Q: What does ML-DFT-r2SCAN give for FeNi16Ru3Pt4 (space group Cmmm, #65)?
A: The elastic constant (C33) is 332 GPa.

Task: estimate the ML-DFT-r2SCAN result for Zr3Ru2IrAl3 (space group P-62m, #189).
Answer: elastic constant (C33) 197 GPa

Q: What does ML-r2SCAN+rVV10 give for LaLuS2 (space group R3m, #160)?
A: The elastic constant (C33) is 150 GPa.

Task: estimate the ML-r2SCAN+rVV10 and r2SCAN result for CdAlSbSe (space group R3m).
Answer: elastic constant (C33) 102 GPa